Properties predicted by machine learning for materials that may not exist:

ML-r²SCAN with HSE06's shift gives amorphous B65Y26Al9 oxynitride with 50% N (remark: a learned potential made the glass; this method failed a lab check) a predicted Tauc optical gap of 4.40 eV.

ML-r²SCAN with HSE06's shift gives a-Zn0.73Al0.15Si0.12O1.2 (remark: a learned potential made the glass; this method failed a lab check) a predicted Tauc optical gap of 2.98 eV.

ML-r²SCAN, quasi-harmonic to first order predicts that BaLaCuSe2S (Cmcm, orthorhombic) has an α_V/3 at 300 K (r2SCAN) of 15.2 10⁻⁶/K.

ML-hybrid DFT (HSE06) predicts that amorphous Si83Ti17 oxide (remark: a learned potential made the glass) has a predicted gap with tail states of 5.22 eV.